La in Ta at 900 K was studied in ML-r2SCAN, where its intergranular segregation free energy equals -1.30 eV. Within ML-r2SCAN with HSE06 band edges, interstitial H in HgRh2Se4 (Fd-3m) (remark: further charges may be stable) is found to have an E(+/0) - E<sub>VBM</sub> of 0.93 eV. Within ML-r2SCAN+rVV10, PtTe<sub>2</sub>/1L ZrSe<sub>2</sub> is found to have an unrelaxed work of separation W<sub>sep</sub> of 0.28 J m⁻². The (210) surface of ZnAl2SiAs4 (P2221) was studied in an ML model of the study of adsorption in HSE06 (starting from r2SCAN's structures), where its E<sub>ad</sub> of O using HSE06 equals -0.05 eV. the SrO(100)/CaSO<sub>4</sub>(001) interface was studied in ML-r2SCAN+rVV10 (remark: this method failed a lab check), where its ideal work of separation equals 0.57 J m⁻². a (001)-oriented Cs<sub>2</sub>VTe<sub>3</sub> surface (#63) was studied in ML-r2SCAN+rVV10, where its specific surface energy equals 0.24 J m⁻². Within ML-r2SCAN, Y<sub>2</sub>PtSe (#123) is found to have a room-temperature resistivity of 40.2 μΩ·cm. Within ML-r2SCAN, Ni4B3 on InP(110) is found to have an interface energy E<sub>int</sub> of 1.13 J m⁻². Sr<sub>2</sub>Ta<sub>2</sub>O<sub>7</sub> (#12) (at 300 K) was studied in ML-r2SCAN, where its κ<sub>L</sub> (isotopically pure) equals 3.8 W/(m K). Within ML-r2SCAN, the (110) surface of CsTaWO6 (Ima2) is found to have an ionization potential (IP) of 6.13 eV. Within ML-r2SCAN, BY3S6 (P-1) (temperature: 300) is found to have a direction-averaged phonon thermal conductivity of the isotopically pure crystal at 300 K from the Boltzmann transport equation with r2SCAN of 2.44 W/(m K). Within ML-r2SCAN, C<sub>4</sub>H<sub>12</sub>Cu<sub>3</sub>N<sub>20</sub> (#2) is found to have a hole effective mass of 8.2 m₀. SrLa<sub>2</sub>YMg<sub>34</sub> (#160) was studied in ML-r2SCAN, where its estimated band-gap energy equals 0.00 eV. Within ML-r2SCAN, a dilute La solute in Ca (Im-3m) is found to have an enthalpy of solution from the pure element of 0.65 eV. Sc4Al3Cu3Pt2 (R-3m) was studied in ML-r2SCAN, where its shear modulus equals 64 GPa. Within ML-r2SCAN+rVV10 with HSE06 band edges, B<sub>2</sub>O<sub>3</sub>(01−11) covered by Au(111) is found to have an n-SBH of 3.85 eV. The interchange of one Bi atom and one Te atom in BiTa<sub>3</sub>Te<sub>5</sub> (#8) (charge: 0) was studied in ML-r2SCAN, where its close anti-site pair energy equals 0.50 eV. amorphous Zr54Si46 was studied in ML-r2SCAN (remark: a learned potential made the glass), where its ΔE<sub>form</sub> equals -0.65 eV per atom. Within ML-r2SCAN, a (210)-oriented Hf<sub>7</sub>NbSb<sub>3</sub>As<sub>4</sub> surface (#62) is found to have a work function φ of 3.96 eV. Within ML-r2SCAN+rVV10, a (20-1)-oriented Mg(O<sub>2</sub>)F<sub>2</sub> surface (#12) is found to have a specific surface energy of 0.25 J m⁻². Within ML-r2SCAN with HSE06 band edges, a Mg<sub>2</sub>Au/GaN(0001) stack (remark: this method failed a lab check) is found to have an n-SBH of 1.13 eV. Within ML-r2SCAN, an isolated Cu solute atom in Ti (#194) is found to have an enthalpy of solution from the pure element of 0.38 eV. Within ML-HSE06, KCaLa3PtO8 (P-1) is found to have an estimated band-gap energy of 3.96 eV. Within ML-r2SCAN, Fe<sub>2</sub>PbS<sub>6</sub>F<sub>7</sub> (#3) (at 300 K) is found to have a κ<sub>L</sub> (isotopically pure) of 0.89 W/(m K). Within an ML model of the study of a defect (r2SCAN+rVV10, against HSE06's band edges), the Si<sub>P</sub> defect in cubic Mg<sub>3</sub>P<sub>2</sub> (remark: further charges may be stable) is found to have a defect formation energy for a midgap Fermi level, minimized over the allowed atomic chemical potentials of 1.49 eV. Within an ML model of a dielectric-dependent hybrid + spin-orbit coupling, AgTa0.75Nb0.25O3/BaZrO3 on Ba0.5Sr0.5Hf0.25Sn0.75O3(001) (remark: this method failed a lab check) is found to have a CBO (second layer − the first layer) of 1.55 eV. Within ML-r2SCAN with HSE06 band edges, interstitial F in Ba2Be3F10 (C2/m) (remark: further charges may be stable) is found to have an E(0/-) - E<sub>VBM</sub> of 2.73 eV. BaPt<sub>2</sub>SnSb (#129) was studied in ML-PBEsol, where its ΔH<sub>f</sub> equals -0.83 eV per atom. a TaRh<sub>3</sub>/Si(001) stack was studied in ML-r2SCAN with HSE06 band edges (remark: this method failed a lab check), where its n-SBH equals 0.60 eV. Sn(101)/1L GeS was studied in ML-r2SCAN+rVV10 with HSE06 band edges (remark: this method failed a lab check), where its n-SBH equals 1.02 eV. Within ML-r2SCAN+rVV10, Al<sub>0.56</sub>Hf<sub>0.29</sub>Zr<sub>0.15</sub>O<sub>1.72</sub> glass (remark: a learned potential made the glass) is found to have a Young's modulus E of 152 GPa. Within an ML model of a dielectric-dependent hybrid + spin-orbit coupling, the BaTiO<sub>3</sub>/LaAl<sub>x</sub>Sc<sub>1−x</sub>O<sub>3</sub> (x = 0.25) heterojunction, (001) orientation, at the in-plane lattice constant of BaSnO<sub>3</sub> (remark: this method failed a lab check) is found to have a CBO (second layer − the first layer) of 2.78 eV.